Sr2Ca3Ni3O8 (strontium calcium nickel oxide) (Cmc21, no. 36) by ML-PBEsol+U → elastic constant (C12) 74 GPa
nickel metasilicate (NiSiO3) (C2/c, no. 15) by ML-r2SCAN+U → hole density of states mass 7.5 m_e
Nb3TeCl7 (P3m1) by ML-r2SCAN and r2SCAN+rVV10 → refractive index 2.43
Ba1 Ge2 Hf1 O7 (C2, no. 5) by ML-r2SCAN meta-GGA → elastic constant (C33) 205 GPa
Cu2 O6 Si1 U1 (Pca21, no. 29) by ML-r2SCAN+U → density 6.27 g/cm³
Nb2V3Co (P63/mmc) by ML-r2SCAN meta-GGA → absorption of a small sphere in water (400 to 700 nm) 9.8 μm²/μm³
O12 Si3 Y4 (I-43d, no. 220) by ML-HSE06 hybrid DFT → density 4.23 g/cm³
In-Pd-Ga compound In2Pd2Ga (Immm, no. 71) by ML-r2SCAN meta-GGA → resistivity times mean free path 11.8 ×10⁻¹⁶ Ω m²
fcc Ac (111) on top of zinc-blende ZnTe (100) by ML-r2SCAN+rVV10 with HSE06 band edges (remark: this method failed a lab check) → hole barrier 1.09 eV
Cr15 Ge4 Mo5 Si8 (Fmmm, no. 69) by ML-r2SCAN meta-GGA → spin polarisation of current -8 %
Na3UBa2Te6 (sodium uranium barium telluride) (C2/m, no. 12) by ML-r2SCAN+rVV10 → volume 35.6 Å³/atom
(010)-oriented Co2 O8 P2 Sr1 surface (P-1, no. 2), from the bulk band edges by ML-r2SCAN+U → electron affinity 2.84 eV